Estimated by a model fitted to DFT

hafnon (HfSiO4), Zn–La defect pair (Zn_Si–La_Hf) by ML-estimated DFT-HSE06 (remark: shallow levels aren't counted) → transition level above valence band (0/-1) 0.87 eV